According to ML-DFT-HSE06, PbNbO$_3$F [P2$_1$/c] has a predicted energy band gap of 4.30 eV.
At the ML-DD-RSH-CAM level, an O monovacancy (VO) in Na$_{12}$NpI$_3$O$_4$ [P-1] (remark: further charges may be stable) shows a transition level ε(+/0) measured from the VBM of 1.83 eV.
At the ML-r²SCAN+U level, Ba$_2$CoTeO$_6$ [P2$_1$/c] shows a modulus of rigidity (G) of 54 GPa.
At the ML-r²SCAN with HSE06's shift level, amorphous Ge42Ti36Mo22 oxide (remark: a learned potential made the glass; this method failed a lab check) shows a predicted optical band gap (Tauc) of 4.22 eV.
According to ML-DFT-r2SCAN, CsSc$_3$Ga$_3$(NO$_2$)F$_{20}$ [P-1] has a predicted energy band gap of 3.88 eV.
According to ML-DFT-r2SCAN, Mg$_{18}$Fe$_2$Co$_2$Sn$_3$P$_7$ [P4/mmm] has a ΔE$_f$ of -0.41 eV atom⁻¹.
At the ML-DFT-r2SCAN level, Ca3YO4 [P4/mmm] shows a predicted energy band gap of 0.00 eV.
At the ML-DFT-r2SCAN level, CuZn$_3$ [Pmm2] shows a ΔE$_f$ of -0.06 eV atom⁻¹.
At the ML-r²SCAN+rVV10 level, CuSn$_2$Bi$_3$ [P3] shows a modulus of rigidity (G) of 15.4 GPa.
At the ML-r²SCAN with hybrid band edges level, amorphous Si0.6Mg0.4O1.6 on monolayer MoTe2 (remark: a learned potential made the glass; this method failed a lab check) shows a ΔE$_c$ (Si$_{0.6}$Mg$_{0.4}$O$_{1.6}$ relative to MoTe$_2$) of 2.29 eV.
At the ML-r²SCAN+rVV10 level, melt-quenched amorphous La-Te-Mg (31 at.% Te and 27 at.% Mg, balance La) (remark: a learned potential made the glass) shows a mass density of 5.29 g cm⁻³.
At the ML-DFT-r2SCAN level, amorphous SiO2/HfO2 with an oxide layer of 50% Al and 50% Zr (remark: a learned potential made the glass; this method failed a lab check; the HfO2 is largely crystalline) shows a Vth change of 0.038 V.
At the ML-r²SCAN+rVV10 with HSE06 band edges level, TiN (100)/ML PtSe$_2$ (remark: this method failed a lab check) shows an electron barrier height of 0.49 eV.
According to ML-r²SCAN+rVV10 with HSE06 band edges, a tetragonal La$_2$O$_2$Te (101)/orthorhombic Na$_2$PtO$_2$ (011) stack has a ΔE$_v$ (La$_2$O$_2$Te relative to Na$_2$PtO$_2$) of 0.77 eV.
According to ML-r²SCAN with HSE06 band edges, Sn at the Sb position (SnSb) in Y$_3$Mn$_3$Sb$_4$ [I-43d] (growth conditions most conducive to defect formation) (remark: further charges may be stable) has a defect formation energy at mid-gap of 0.44 eV.
According to ML-DFT-r2SCAN, a (100)-oriented Zr$_5$O$_3$ surface [I4/mmm] has an E$_{ads}$(H) from r2SCAN of -0.92 eV.